None of the values below was calculated or measured; each is a machine-learned estimate of what the named method would yield. Some random noise has been added.

For the complex binding energy (positive if bound) for neutral pair from neutral constituents of the Ni(Ce)-Ru(i) complex in fluorite CeO2, ML-estimated HSE06 yields 2.9 eV.
Based on ML-estimated r2SCAN+rVV10, the work of separation (relaxed separated slabs minus the joined interface, per unit area, with the impurity on its preferred side) for Au(001) in contact with zircon-type HfSiO4(100) across an interface containing an amount of chlorine equivalent to 2/3 ML (remark: this method failed a lab check: a work of adhesion's change between two substrates) is estimated at 0.3 J m-2.
Note that the ML-estimated HSE06 sequential binding energy (energy with which the preformed neutral cluster holds one further neutral interstitial) for diamond cubic Si containing tungsten at an interstitial site attached to the Bi4V cluster is 0.41 eV.
System: substitutional magnesium at the plane of contact between Ga and Si(111) (remark: an idealized interface); functional: ML-estimated r²SCAN; best-site segregation energy: about -1.3 eV.
When Al3Sc(111) on B-terminated aluminium diboride-type VB2(0001) with an amount of nitrogen equivalent to 3/4 ML trapped beneath the film (remark: this method has passed no lab check, and failed one on pairs that react) is treated with ML-estimated r2SCAN+rVV10, the relaxed adhesion energy (work per area to split the interface, minimized over which surface keeps the impurity) is 0.9 J m-2.
Result for an interstitial boron atom at an interface site in the TiPdGe (relaxed from COD 8102974)/SiGe(100) stack (remark: an idealized interface), ML-estimated r²SCAN level, energy of segregation (dopant at the optimal interface site minus dopant in the semiconductor): -2.75 eV.
Our ML-estimated r²SCAN estimate of the segregation energy (minimum dopant energy over interface sites minus its energy within the semiconductor) for carbon on the Si sublattice in the interfacial region of WB2/Si(111) (remark: an idealized interface) is -1.22 eV.
For a system consisting of substitutional magnesium on the Si site at the interface of ScPt (relaxed from COD 1523662) on Si(111) (remark: an idealized interface), the ML-estimated r²SCAN segregation energy (best interface site versus semiconductor bulk, negative values favour pile-up) is about -2.2 eV.
The ML-estimated r2SCAN+rVV10 prediction for the work of separation (relaxed separated slabs minus the joined interface, per unit area, with the impurity on its preferred side) of scheelite-type PbWO4(101) covered first with 3.7 aluminum atoms per square nanometre and then with Cr(110) (remark: this method failed a lab check: a work of adhesion's change between two substrates) is 1.9 J m-2.
Result for W on Ge's site next to interstitial Co in alpha-quartz GeO2 (P3121), ML-estimated HSE06 level, binding energy (positive if they attract) (between neutral defects): 3.4 eV.
For a pair of adjacent defects in single-layer WSe2 comprising a single bromine atom replacing Se and indium occupying one W site, ML-estimated HSE06 gives the binding energy (cost of moving the two defects far apart, all species neutral) as 2.19 eV.
For reference, the ML-estimated HSE06 binding energy E$_b$ for neutral pair from neutral constituents (positive means attraction) for Zn in an interstitial position adjacent to substitutional Nb on the Si site in zircon-type hafnium(IV) silicate is about 0.2 eV.
We report the ML-estimated r²SCAN segregation energy (best interface site versus semiconductor bulk, negative values favour pile-up) for a substitutional gallium atom in the interfacial region of YRh2 (relaxed from COD 1537870)/SiGe(100) (remark: an idealized interface) as -1.1 eV.
System: the Nb (bcc)/Si(110) interface with the copper interstitial (remark: an idealized interface); functional: ML-estimated r²SCAN; interfacial segregation energy: -1.7 eV.
If you need the relaxed work of separation for K2NiF4-type Sr2TiO4(001) covered first with an amount of sulfur equivalent to 1/4 ML and then with CuZn(110) (remark: this method failed a lab check: a work of adhesion's change between two substrates), ML-estimated r2SCAN+rVV10 gives 0.72 J m-2.
The ML-estimated r²SCAN segregation energy (minimum dopant energy over interface sites minus its energy within the semiconductor) for interstitial iron placed at the Pt (fcc)-on-Si(110) interface (remark: an idealized interface) is about -2.10 eV.
For the Pt(111)/andalusite-type Al2SiO5(101) junction incorporating 13.3 atoms/nm² of sulfur (remark: this method failed a lab check: a work of adhesion's change between two substrates), ML-estimated r2SCAN+rVV10 gives the interfacial work of separation (both surfaces relaxed, impurity retained by the one that binds it more strongly) as 0.28 J m-2.
The ML-estimated r²SCAN result for the segregation energy (energy change on moving the dopant from inside the semiconductor to its most stable interface site) of one antimony atom in place of a host Si atom at the plane of contact between Sc5Si3 and Si(111) (remark: an idealized interface) is -1.0 eV.
